NaMo2SbO8(001) surface (space group C2/c), from the bulk band edges by ML-HSE -> VBM depth below vacuum 7.82 eV
F-43m SiC(110) on a P4/nmm ThOTe(001) substrate by ML-r2SCAN+rVV10 (remark: this method failed a lab check) -> work of separation 0.48 J/m2
Fm-3m Xe(110) on Pm-3m BaSnO3(100) by ML-r2SCAN+rVV10 (remark: this method failed a lab check) -> work of separation 0.19 J/m2
Ca3Zn2O6 (space group R-3c) by ML-r2SCAN+U+rVV10 -> bulk modulus K 114 GPa
diamond(111) contacted by RuB2 by ML-r²SCAN -> interfacial energy σ 3.56 J/m2
Ga14H4Te12 (space group P-1) by ML-HSE -> predicted E_g 1.63 eV
crystalline Zr3TiN4 gate on HfSiO4, with 7 interfacial O atoms per nm² by ML-r²SCAN (remark: a learned potential made the glass; this method failed a lab check) -> effective work function 4.91 eV
Hf0.91Ta0.06Si0.03O2.03 glass by ML-r2SCAN+rVV10 (remark: a learned potential made the glass) -> modulus of elasticity 146 GPa
gallium(III) telluride (Ga2Te3) (space group Cc) by ML-r2SCAN+rVV10 (remark: without LO-TO splitting) -> highest-frequency Γ mode without LO–TO splitting 235 1/cm
1L WSi2N4 on a Pd(110) electrode by ML-r2SCAN+rVV10 -> work of separation without relaxation 0.77 J/m2
CuAu(101)/TiSi2(001) (C54 type) by ML-r2SCAN+rVV10 (remark: this method failed a lab check) -> work of separation 2.77 J/m2
Ag4Ge35In30Se31 glass by ML-r2SCAN with HSE06's shift (remark: a learned potential made the glass; this method failed a lab check) -> predicted optical band gap E_g from the Tauc plot 0.31 eV
magnesium (Mg) (space group P63/mmc), single gallium impurity atom by ML-r²SCAN -> E_sol relative to the pure solute element -0.26 eV
GeTeSe4 (space group Fmmm) by ML-r²SCAN -> predicted E_g 0.10 eV
K2HgCuCl6 (space group C2/m) by ML-r2SCAN+rVV10 -> electron effective mass 12.1 m0
I4/m Nb21S8(100) deposited on R-3m KNdTe2(0001) by ML-r2SCAN+rVV10 with HSE06 band edges (remark: this method failed a lab check; 4f levels left out) -> n-type Schottky barrier height 0.32 eV